{"compound": "K2RbLiV5O14", "space_group": "Fmm2", "method": "ML-r²SCAN+U", "lead of parallel spins over the best other order [meV per magnetic atom]": -2}
{"compound": "ZrAu", "space_group": "P4/nmm", "method": "ML-r²SCAN", "permittivity at 633 nm (ε1)": 9.7}